Estimated by a model fitted to DFT

With estimated r2SCAN+rVV10, we obtain for orthorhombic Nb2C(011)/hexagonal CuAlO2(10-10) (remark: this method failed a lab check: work of separation) a work of separation of 2.07 J/m².